Q: What does ML-r2SCAN+rVV10 give for NbI2 in bilayer form (remark: this method failed a lab check)?
A: The interfacial work of separation is 0.24 J/m^2.